Rough figures, taken from calculations and perturbed at random

Task: estimate the approximate HSE06 result for a nearest-neighbor pair of Sr in place of one Hf atom and a N_O substitution in polar orthorhombic HfO2.
Answer: location of ε(0/-1) above the valence band edge 2.89 eV